# Machine-learning estimates (not first-principles results)

With ML-r2SCAN+rVV10 with HSE06 band edges, we obtain for the Ir(110)/Mg2Ge(111) contact (remark: this method failed a lab check) a ΦBn of 0.0 eV.
With ML-r2SCAN+rVV10 with HSE06 band edges, we obtain for the TaS2(0001)/Co3O4(110) contact (remark: this method failed a lab check) a ΦBn of 1.5 eV.
With ML-r2SCAN+rVV10 with HSE06 band edges, we obtain for the Ir(110)/ZnGa2O4(100) contact, coincidence cell 2 (remark: this method failed a lab check) a ΦBn of 1.1 eV.
With ML-r2SCAN+rVV10 with HSE06 band edges, we obtain for the Ag3Sn(100)/Li2ZrF6(10-10) contact (remark: this method failed a lab check) a ΦBn of 2.7 eV.
With ML-r2SCAN+rVV10 with HSE06 band edges, we obtain for the Ti2C(110)/AgScSe2(10-10) contact (remark: this method failed a lab check) a ΦBn of 0.5 eV.
Calculations on C2/m NbAs2(20-1) on Pnma GdScO3(001) with ML-r2SCAN+rVV10 with HSE06 band edges (remark: this method failed a lab check; 4f levels left out) yield a ΦBn of 3.1 eV.
With ML-r2SCAN+rVV10 with HSE06 band edges, we obtain for the NbIr3(110)/Dy2O3(110) contact (remark: this method failed a lab check; 4f levels left out) a ΦBn of 1.6 eV.
Calculations on the β-Co(100)/CuGaSe2(110) contact with ML-r2SCAN+rVV10 with HSE06 band edges (remark: this method failed a lab check) yield a ΦBn of 0.4 eV.
Calculations on Pm-3m NiAl(110) on Fm-3m HgO(100) with ML-r2SCAN+rVV10 with HSE06 band edges (remark: this method failed a lab check) yield a ΦBn of -0.5 eV.
With ML-r2SCAN+rVV10 with HSE06 band edges, we obtain for the MoSi2(001)/Ca4As2O(001) contact (remark: this method failed a lab check) a ΦBn of 0.7 eV.
Calculations on the ZrGe2(010)/Cu2MgSiSe4(010) contact with ML-r2SCAN+rVV10 with HSE06 band edges (remark: this method failed a lab check) yield a ΦBn of 0.8 eV.
Calculations on the Al(100)/CdZnTe2(100) [zincblende (110)] contact with ML-r2SCAN+rVV10 with HSE06 band edges (remark: this method failed a lab check) yield a ΦBn of 0.6 eV.